Estimated by a model fitted to DFT

formula, symmetry, system, functional, remark, result
tungstenite (WS₂), "P6₃/mmc, #194", Ga–Si complex (Ga_S–Si_S), surrogate HSE06 hybrid DFT, -, binding energy (positive if they attract) (between neutral defects) 1.08 eV
quartz (SiO₂), "P3₂21, #154", C–Sc complex (C_O–Sc_Si), ML-HSE06 hybrid DFT, shallow levels aren't counted, transition level below conduction band (0/-1) 3.46 eV
Ge, Fd-3m, "I migration by the interstitial mechanism, diamond-cubic, charge +3", ML-predicted HSE06 hybrid DFT, -, migration barrier 1.84 eV
ZnO, -, As–O complex (As_O–Oᵢ), ML-estimated HSE06 hybrid DFT, -, binding energy (positive if they attract) (As_O(0) + O_i(0) → As_O–O_i(0)) 0.61 eV
c-In₂O₃, -, Zn–vacancy complex (Zn_In–V_O), ML-HSE06 hybrid DFT, -, binding energy (positive if they attract) (Zn_In(-1) + v_O(+2) → Zn_In–v_O(+1)) 1.44 eV
rhombohedral LaAlO₃, "R3̄c, #167", Lu–Mo complex (Lu_Al–Mo_Al), surrogate HSE06 hybrid DFT, -, binding energy (positive if they attract) (Fermi level at the valence band's top) -0.21 eV
garnet Y₃Al₅O₁₂, -, "Zr hopping between interstitial positions, +2 charge state", estimated r2SCAN meta-GGA, -, migration barrier 1.41 eV
zinc-blende ZnS, "F4̄3m, #216", Ti–Ti complex (Ti_Zn–Ti_Zn), ML-estimated HSE06 hybrid DFT, shallow levels aren't counted, transition level above valence band (+1/0) 2.16 eV
TiO2, I41/amd, "Br migration by the interstitial mechanism, anatase, charge +3", ML-estimated r2SCAN meta-GGA, -, migration barrier 1.33 eV
Au, -, vacancy-mediated Ge diffusion on the Au sublattice, estimated r2SCAN meta-GGA, -, migration barrier 0.39 eV
ZnTe, F-43m, O on Te's site next to interstitial Cl, ML-estimated HSE06 hybrid DFT, -, binding energy (positive if they attract) (O_Te(0) + Cl_i(+1) → O_Te–Cl_i(+1)) 0.63 eV
Ir, Fm-3m, "Se migration by the vacancy mechanism, fcc, on Ir's site, paired with a vacancy of Ir", surrogate r2SCAN meta-GGA, -, migration barrier 2.07 eV
monoclinic HfO₂, "P2₁/c, #14", La–Co complex (La_Hf–Coᵢ), estimated HSE06 hybrid DFT, -, binding energy (positive if they attract) (La_Hf(-1) + Co_i(+1) → La_Hf–Co_i(0)) 0.51 eV
rutile SnO₂, "P4₂/mnm, #136", As–Mg complex (As_O–Mg_Sn), ML-estimated HSE06 hybrid DFT, -, binding energy (positive if they attract) (between neutral defects) 3.53 eV
ceria (CeO₂), -, C–Te complex (C_O–Te_O), ML-predicted HSE06 hybrid DFT, -, binding energy (positive if they attract) (C_O(+2) + Te_O(0) → C_O–Te_O(+2)) 1.56 eV
HfSiO₄, "I4₁/amd, #141", La–N complex (La_Hf–N_O), ML-predicted HSE06 hybrid DFT, -, binding energy (positive if they attract) (La_Hf(-1) + N_O(+1) → La_Hf–N_O(0)) 0.79 eV